| compound | symmetry | case | functional | remark | result |
|---|---|---|---|---|---|
| amorphous Sb57Al31La12 oxide | - | - | an ML model of a learned potential | - | density ρ 4.46 g cm⁻³ |
| melt-quenched amorphous (Al2O3)0.681(HfO2)0.235(MgO)0.084 | - | - | ML-r²SCAN+rVV10 | a learned potential made the glass | ΔE_form -3.30 eV atom⁻¹ |
| C17H15N2O2 | Cc, monoclinic | - | ML-r²SCAN and HSE06 | - | ε∞ 3.03 |
| melt-quenched amorphous Fe26Te14S60 | - | - | ML-r²SCAN+rVV10 | a learned potential made the glass | ΔE_form -0.25 eV atom⁻¹ |
| GaN(10-10)/AuZn interface | - | - | ML-r²SCAN with HSE06 band edges | this method failed a lab check | Ec − EF at the interface 1.23 eV |
| SnTiO4 | I41md | Al on Ti's site | ML-r²SCAN with HSE06 band edges | further charges may be stable | acceptor level (0/-1) above Ev 0.62 eV |
| Y4Sc2O9 | Fm-3m | - | ML-GW (G0W0 from r²SCAN) | - | predicted band gap Eg 5.99 eV |
| Fm-3m ScSb(100) on R-3m GeSb2Te4(0001) | - | - | ML-r²SCAN+rVV10 | this method failed a lab check | work of separation per unit area 0.38 J/m² |
| CsBaPaO4 | I4mm, tetragonal | - | ML-r²SCAN+U | - | average electron effective mass 16.4 m_e |
| CsNb2InNi2P3 | R3m, rhombohedral | - | ML-r2SCAN meta-GGA | - | plasma frequency 2.42 eV |
| monolayer MoSSe (S side down) on HfN(100) | - | - | ML-r²SCAN+rVV10 with HSE06 band edges | this method failed a lab check | Ec − EF at the interface 0.36 eV |
| BiCuNb2O7Cl | P-1, triclinic | - | ML-HSE06 hybrid DFT | - | predicted band gap Eg 3.22 eV |
| Y in Rh at 750 K | - | - | ML-r2SCAN meta-GGA | - | ΔG_seg (bulk → GB) -1.18 eV |
| melt-quenched amorphous Si0.66Ca0.23Hf0.11O0.56N0.806 | - | - | ML-r²SCAN+rVV10 | a learned potential made the glass | Young's modulus of elasticity 137 GPa |
| Cu2SiO3 | Imm2, orthorhombic | - | ML-r²SCANh | without LO-TO splitting | top zone-centre optical mode 1000 cm-1 |
| CuSO4·H2O | P-1, triclinic | - | ML-r²SCAN and HSE06 | - | ε∞ 2.74 |
| Ni(111) on LaGaO3(120) (orthorhombic perovskite structure) | - | - | ML-r²SCAN+rVV10 | this method failed a lab check | interface separation energy 1.51 J/m² |
| diamond(111)/NiZn interface | - | - | ML-r²SCAN with HSE06 band edges | this method failed a lab check | Ec − EF at the interface 4.27 eV |
| ScTa7O19 | P-6c2, hexagonal | nickel in an interstitial position | an ML model of the study of a defect (r²SCAN, against HSE06's band edges, with one trapped carrier's self-interaction removed) | further charges may be stable | formation energy of the defect with the Fermi level at mid-gap, under growth conditions that favour it -0.83 eV |
| Cs2SnGeS4 | P-1, triclinic | - | ML-HSE06+D3 | - | predicted band gap Eg 3.07 eV |
| melt-quenched amorphous (ZnO)0.531(SiO2)0.26(B2O3)0.13(SnO2)0.079 | - | - | ML-r2SCAN meta-GGA | a learned potential made the glass | static dielectric constant 8.4 |
| CsGdMnTe3 | Cmcm | - | ML-HSE06 hybrid DFT | - | predicted band gap Eg 2.26 eV |
| B(TeO3)Cl | Pnma, orthorhombic | - | ML-r²SCAN+D4 | - | predicted band gap Eg 4.25 eV |
| ScTi3Al3Mo | Cmmm, orthorhombic | - | ML-r2SCAN meta-GGA | - | plasma frequency 2.55 eV |